Neural-network predictions:

We ran ML-DFT-HSE06 on an I atom occupying a Te lattice site (I_Te) in ordered Mg0.4Cd0.2Zn0.4Te [I-4m2] (remark: further charges may be stable) and found that its transition level above valence band (0/-1) is 2.34 eV.